{"compound": "fluorite-structured BaF2(111)–Mo(110) interface", "method": "ML-r2SCAN+rVV10", "remark": "this method failed a lab check", "equilibrium wetting angle θ_eq [degrees]": 144}